{"compound": "ordered Hf0.5Ti1.5GeN4", "space_group": "P-1", "system": "temperature: 300", "method": "ML-r²SCAN", "mean lattice thermal conductivity with one isotope of each element at 300 K by the Boltzmann equation in r2SCAN [W/(m K)]": 7.1}
{"compound": "zirconium zinc nickel oxide (Zr15Zn6Ni4O40)", "space_group": "P4_332", "system": "at 300 K", "method": "ML-r²SCAN", "isotopically pure lattice thermal conductivity [W/(m K)]": 5.6}
{"compound": "AlOI", "space_group": "Pmmn", "system": "temperature: 300", "method": "ML-r2SCAN+rVV10", "mean lattice thermal conductivity with one isotope of each element at 300 K by the Boltzmann equation in r2SCAN [W/(m K)]": 10.9}
{"compound": "RaSrZrSnO6", "space_group": "F-43m", "system": "at 300 K", "method": "ML-r2SCAN+U", "isotopically pure lattice thermal conductivity [W/(m K)]": 3.6}
{"compound": "Ra3Mo2O6N2", "space_group": "P-3m1", "method": "ML-r²SCAN", "mean lattice thermal conductivity with one isotope of each element at 300 K by the Boltzmann equation in r2SCAN [W/(m K)]": 1.49}
{"compound": "lithium chromium protactinium oxide (Li4CrPaO6)", "space_group": "C2", "system": "at 300 K", "method": "ML-r2SCAN+rVV10", "isotopically pure lattice thermal conductivity [W/(m K)]": 3.5}
{"compound": "Sr3OsO7", "space_group": "P-1", "system": "temperature: 300", "method": "ML-r2SCAN+rVV10", "mean lattice thermal conductivity with one isotope of each element at 300 K by the Boltzmann equation in r2SCAN [W/(m K)]": 2.19}
{"compound": "neodymium tantalum oxide (NdTaO4)", "space_group": "Cmcm", "system": "at 300 K", "method": "ML-r²SCAN", "isotopically pure lattice thermal conductivity [W/(m K)]": 4.8}